V2AcCaO6 [P21, no. 4] by ML-r²SCAN+U shifted to the HSE06 gap → estimated absorption onset relative to the band gap 0.109 eV
Rh2PtTe4 [Fd-3m, no. 227] by ML-DFT (r2SCAN) → reflectivity at 650 nm 49.4 %
Cr12MnSb3 [P4/mmm, no. 123] by ML-DFT (r2SCAN) → rms band velocity at the Fermi level 2.10 ×10⁵ m/s
BiFe9Hf2 [P2/m, no. 10] by ML-DFT (r2SCAN) → reflectivity at 633 nm 57.6 %
SnZnCu2Te2Se2 [C2, no. 5], Li_Zn center by ML-r²SCAN+rVV10 with HSE06 band edges (remark: further charges may be stable) → charge-state transition level (0/−) under the CBM 0.59 eV
V4GeFe8 [R-3m, no. 166] by ML-DFT (r2SCAN) → min. plasma freq. 2.50 eV
ThSc2Co2Si2Ni4 [F-43m] by ML-DFT (r2SCAN) → interband imaginary permittivity ε″ at 1 eV 34.9
BaY4Pt5 [P4/mmm] by ML-DFT (r2SCAN) → net magnetic moment μ 0.000 Bohr magnetons per atom
V4SiN3 [P63/mmc] by ML-DFT (r2SCAN) → real permittivity ε′ at 633 nm -8.5
CoAl6Sb2 [P-62m] by ML-r²SCAN+rVV10 → interband imaginary permittivity ε″ at 0.75 eV 27.6
Na8NiS6 [P63cm] by ML-r²SCAN+U and HSE06 → optical anisotropy Δn 0.052
Tl2Na4S3O6 [C2/c, no. 15] by ML-hybrid DFT (HSE06) → estimated direct band gap with SOC 3.67 eV
Sn6Au5Ag [C2/m, no. 12] by ML-DFT (r2SCAN) → rms band velocity at the Fermi level 11.1 ×10⁵ m/s
Mg3Ge2N2 [P21/m, no. 11] by ML-DFT (r2SCAN) → total DOS at the Fermi energy calculated with SOC 0.101 per eV per atom
rhombohedral Ba2NF(10-14)/cubic ZnSe(110) heterojunction by ML-r²SCAN+rVV10 with HSE06 band edges → conduction band discontinuity ΔE_c (positive if higher in the film) 0.53 eV
IrMnGe2 [Pmn21, no. 31] by ML-DFT (r2SCAN) → L* 74.7